1. Hg0.25Zn0.25Mg0.5S/GaAs0.875P0.125 on InP(001): ML-HSE06 + SOC (remark: this method failed a lab check) electron barrier from the first layer into the second 0.0 eV
2. Sc2Ti2O7 [Fd-3m], Sc migration by the vacancy mechanism, charge: 3, path: the easiest: ML-HSE06 on a learned potential's paths migration barrier 1.7 eV
3. ZnHPO4·H2O [P-1], (10-1)-oriented surface: an ML model of the study of adsorption in HSE06 (starting from r2SCAN+rVV10's structures) adsorption energy of H by HSE06 1.5 eV
4. a-ZrYNbOx (Zr:Y:Nb = 83:11:6): ML-r2SCAN+rVV10 (remark: a learned potential made the glass) formation energy -3.6 eV/atom
5. a-Si-Y-O-N (cation ratio Si:Y = 87:13, N/(N+O) = 0.1): an ML model of a learned potential density 2.7 g/cm³
6. amorphous Ge40Sb11Te40Se9: ML-r²SCAN (remark: a learned potential made the glass) static dielectric constant 34
7. Fr2TeSe2 [Cmc21], (221)-oriented surface: ML-r2SCAN+rVV10 surface energy 0.3 J/m2
8. ScAl35N36 (scandium aluminum nitride) [P3m1]: ML-r²SCAN electron effective mass 0.4 m_e
9. Ba3Cu4GeTeO12 [P42nm]: ML-r²SCAN shear modulus 46 GPa
10. Mn4O5 (manganese oxide) [I4/m], (231)-oriented surface: ML-r²SCAN surface energy 1.0 J/m2
11. Cu2CoPd3As4 [P-4m2]: ML-r²SCAN plasma frequency 3.8 eV
12. Cu30As2Ir3Cl5O40 [C2/c]: ML-r2SCAN+U formation energy -0.8 eV/atom
13. Mg2VN3 [C2/m]: ML-HSE predicted band gap 1.3 eV
14. a-Cr–Te (47 at.% Cr and 53 at.% Te): ML-r2SCAN with HSE06's shift (remark: a learned potential made the glass; this method failed a lab check) predicted Tauc gap 1.3 eV
15. Pa2HfN3 (protactinium hafnium nitride) [P-3m1], (10-11)-oriented surface: an ML model of the study of adsorption in HSE06 (starting from r2SCAN's structures) adsorption energy of H by HSE06 -1.0 eV
16. intermetallic Nb2MoRh [P4/mmm]: ML-r²SCAN bulk modulus 228 GPa